# A fitted model's guesses for real and hypothetical materials (not first-principles results)

With ML-DFT-r2SCAN, we obtain for Lu2Sc2Si2C (I4/mmm, #139) a reflectance at 650 nm of 49.1 %.